Machine-learning estimates (not calculations).

| compound | method | remark | estimated Eg (Tauc) [eV] |
|---|---|---|---|
| amorphous Si–Y–O–N (24.9 at.% Si, 14 at.% Y, 41.5 at.% O and 19.5 at.% N) | ML-r2SCAN with HSE06's shift | a learned potential made the glass; this method failed a lab check | 4.85 |
| amorphous Nb–Al–Zr–O (18.1 at.% Nb, 12 at.% Al, 2.3 at.% Zr and 67.7 at.% O) | ML-r2SCAN with HSE06's shift | a learned potential made the glass; this method failed a lab check | 4.32 |
| amorphous Al49Si34K17 oxide | ML-r2SCAN with HSE06's shift | a learned potential made the glass; this method failed a lab check | 5.99 |
| amorphous B–Hf–O–N (31.6 at.% B, 10 at.% Hf, 40.9 at.% O and 17.5 at.% N) | ML-r2SCAN with HSE06's shift | a learned potential made the glass; this method failed a lab check | 4.61 |